Estimated by a model fitted to DFT

## wurtzite AlN, As-on-N substitution adjacent to a single N interstitial
ML-HSE06 results
binding energy (positive if they attract) (As_N(0) + N_i(+1) → As_N–N_i(+1)): 0.78 eV

## wurtzite GaN, complex of F occupying one N site and a single N vacancy at nearest-neighbour separation
surrogate HSE06 results
binding energy (positive if they attract) (F_N(+2) + v_N(+1) → F_N–v_N(+3)): -0.69 eV

## 3C-SiC, Bi_C-N_Si pair
ML-estimated HSE06 results
complex binding energy with E_F at the conduction band's bottom: 2.24 eV

## Hf0.5Zr0.5O2 in hafnia's polar orthorhombic form, with Hf and Zr in alternate (001) planes, carbon in place of one hafnium atom paired with a Sr_Zr substitution
ML-estimated HSE06 results
binding energy (positive if they attract) (C_Hf(+1) + Sr_Zr(0) → C_Hf–Sr_Zr(+1)): 1.8 eV